Machine-learning estimates, not calculations

With ML-r²SCAN+rVV10, we obtain for the CoSi₂(110)/SrO(100) interface (remark: this method failed a lab check: work of separation) a work of separation of 0.77 J/m².
Calculations on the ScGe₂(001)/SrS(100) interface with ML-r²SCAN+rVV10 (remark: this method failed a lab check: work of separation) yield a work of separation of 0.62 J/m².